Machine-learning estimates, not calculations

| Formula | Functional | Separation work [J/m^2] |
|---|---|---|
| Pmmn Cu3Sn(001) on P63/mmc Tb(0001) | ML-estimated r2SCAN+rVV10 | 2.86 |